Surrogate-model predictions (not first-principles results)

crystal, theory, remark, p-SBH [eV]
cubic TiN(100)/cubic SrCl2(111) interface, ML-r²SCAN+rVV10 with HSE06 band edges, this method failed a lab check, 5.5
orthorhombic Cu3Al(001)/orthorhombic BaTiO3(010) interface, ML-r²SCAN+rVV10 with HSE06 band edges, this method failed a lab check, 3.4
cubic Cu(100)/cubic MgSe(100) interface, ML-r²SCAN+rVV10 with HSE06 band edges, this method failed a lab check, 2.1
cubic Na(100)/cubic GaSb(110) interface, ML-r²SCAN+rVV10 with HSE06 band edges, this method failed a lab check, 0.2
"cubic SrMg(110)/orthorhombic SrH2(100) interface, fit 2", ML-r²SCAN+rVV10 with HSE06 band edges, this method failed a lab check, 3.0
hexagonal Mg(0001)/hexagonal AlN(11-20) interface, ML-r²SCAN+rVV10 with HSE06 band edges, this method failed a lab check, 3.1
orthorhombic Ru4Si3(001)/trigonal GaPO4(0001) interface, ML-r²SCAN+rVV10 with HSE06 band edges, this method failed a lab check, 4.4
Im-3m Na(111) on P4mm BaTiO3(100), ML-r²SCAN+rVV10 with HSE06 band edges, this method failed a lab check, 3.2
hexagonal LaGa2(0001)/monoclinic ScNbO4(010) interface, ML-r²SCAN+rVV10 with HSE06 band edges, this method failed a lab check, 4.7
cubic Rh(100)/rhombohedral MoS2(0001) interface, ML-r²SCAN+rVV10 with HSE06 band edges, this method failed a lab check, 0.7
hexagonal AlTi4N3(0001)/orthorhombic Ba5Sb4(001) interface, ML-r²SCAN+rVV10 with HSE06 band edges, this method failed a lab check, 0.3
rhombohedral MoB2(10-11)/orthorhombic AlGaN2(010) [wurtzite (10-10)] interface, ML-r²SCAN+rVV10 with HSE06 band edges, this method failed a lab check, 2.7
trigonal Ti2O(01-11)/rhombohedral BaTiF6(10-10) interface, ML-r²SCAN+rVV10 with HSE06 band edges, this method failed a lab check, 6.2
Pm-3m FeCo(110) on P-3m1 Rb2PtC2(10-10), ML-r²SCAN+rVV10 with HSE06 band edges, this method failed a lab check, 0.2
cubic Al(100)/cubic GaP(110) interface, ML-r²SCAN+rVV10 with HSE06 band edges, this method failed a lab check, 1.0
orthorhombic PtGe(001)/orthorhombic RuP2(010) interface, ML-r²SCAN+rVV10 with HSE06 band edges, this method failed a lab check, 1.1